# Values estimated by a neural network for real and hypothetical materials (not calculations)

CuSO3 [P-1]; ML-r2SCAN shifted to the HSE06 gap; theoretical maximum power conversion efficiency of a 0.5 μm thick solar cell from direct absorption 3.8 %
C14H14B2Si2O12Rh [P-1]; ML-r2SCAN+rVV10 shifted to the HSE06 gap; theoretical maximum power conversion efficiency of a 0.5 μm thick solar cell from direct absorption 2.3 %
ordered Mg0.8Zn0.2O [I4/m, #87]; ML-r2SCAN shifted to the HSE06 gap; theoretical maximum power conversion efficiency of a 0.5 μm thick solar cell from direct absorption 0.0 %
Na2Cr2HfS6 [C2/m]; ML-r2SCAN shifted to the HSE06 gap; theoretical maximum power conversion efficiency of a 0.5 μm thick solar cell from direct absorption 8.0 %
thallium samarium selenide (TlSmSe2) [R-3m, #166]; ML-r2SCAN+rVV10 shifted to the HSE06 gap; theoretical maximum power conversion efficiency of a 0.5 μm thick solar cell from direct absorption 4.8 %
PAtBr2 [C2/m, #12]; ML-r2SCAN shifted to the HSE06 gap+SOC; theoretical maximum power conversion efficiency of a 0.5 μm thick solar cell from direct absorption 19.8 %
PaO2F [P3m1, #156]; ML-r2SCAN shifted to the HSE06 gap; theoretical maximum power conversion efficiency of a 0.5 μm thick solar cell from direct absorption 0.0 %
Cu2Te2O5I2 [P-4, #81]; ML-r2SCAN shifted to the HSE06 gap; theoretical maximum power conversion efficiency of a 0.5 μm thick solar cell from direct absorption 12.5 %
BaGeV2S8 [P-3, #147]; ML-r2SCAN shifted to the HSE06 gap; theoretical maximum power conversion efficiency of a 0.5 μm thick solar cell from direct absorption 24.1 %
barium bismuth oxide (BaBi2O4) [Fd-3m, #227]; ML-r2SCAN shifted to the HSE06 gap; theoretical maximum power conversion efficiency of a 0.5 μm thick solar cell from direct absorption 0.8 %
Y12Ge11PdO39 [P63mc, #186]; ML-r2SCAN shifted to the HSE06 gap; theoretical maximum power conversion efficiency of a 0.5 μm thick solar cell from direct absorption 1.1 %
Ag2CdSiS4 [Pmn21]; ML-r2SCAN shifted to the HSE06 gap; theoretical maximum power conversion efficiency of a 0.5 μm thick solar cell from direct absorption 10.7 %
CePaSbN2 [I4mm, #107]; ML-r2SCAN shifted to the HSE06 gap; theoretical maximum power conversion efficiency of a 0.5 μm thick solar cell from direct absorption 18.3 %
AcZrO3F [C2/m, #12]; ML-r2SCAN shifted to the HSE06 gap; theoretical maximum power conversion efficiency of a 0.5 μm thick solar cell from direct absorption 0.0 %
C10H16ClN3 [Cc]; ML-r2SCAN+rVV10 shifted to the HSE06 gap; theoretical maximum power conversion efficiency of a 0.5 μm thick solar cell from direct absorption 0.0 %
Dy2NiTe2O6 [R-3, #148]; ML-r2SCAN+U+rVV10 shifted to the HSE06 gap; theoretical maximum power conversion efficiency of a 0.5 μm thick solar cell from direct absorption 9.9 %
TlTeF6 [R-3m]; ML-r2SCAN shifted to the HSE06 gap; theoretical maximum power conversion efficiency of a 0.5 μm thick solar cell from direct absorption 3.1 %
lithium magnesium fluoride (LiMgF3) [P6322, #182]; ML-r2SCAN shifted to the HSE06 gap; theoretical maximum power conversion efficiency of a 0.5 μm thick solar cell from direct absorption 0.0 %
BeZn7Mn6Ti2O24 [Amm2, #38]; ML-r2SCAN+U shifted to the HSE06 gap; theoretical maximum power conversion efficiency of a 0.5 μm thick solar cell from direct absorption 2.7 %
ordered Li2Cd0.5Hg0.5SnS4 [P-1, #2]; ML-r2SCAN+rVV10 shifted to the HSE06 gap; theoretical maximum power conversion efficiency of a 0.5 μm thick solar cell from direct absorption 6.6 %
S6H10N8O12Ba [C2/c, #15]; ML-r2SCAN+rVV10 shifted to the HSE06 gap; theoretical maximum power conversion efficiency of a 0.5 μm thick solar cell from direct absorption 0.0 %
MgAuICl4 [P3, #143]; ML-r2SCAN+rVV10 shifted to the HSE06 gap; theoretical maximum power conversion efficiency of a 0.5 μm thick solar cell from direct absorption 26.3 %
Cu5Al2O2(AsO4)4 [C2, #5]; ML-r2SCAN+U shifted to the HSE06 gap; theoretical maximum power conversion efficiency of a 0.5 μm thick solar cell from direct absorption 0.4 %
MgCd2BeSe4 [I-4]; ML-r2SCAN+rVV10 shifted to the HSE06 gap; theoretical maximum power conversion efficiency of a 0.5 μm thick solar cell from direct absorption 11.9 %